Output of a DFT surrogate for materials that may not exist (not calculations)

compound	symmetry	case	theory	remark	transition level above valence band (+1/0) [eV]
C18H32CdN6O8	C2	I_{O} center	ML-DD-RSH-CAM	further charges may be stable	5.0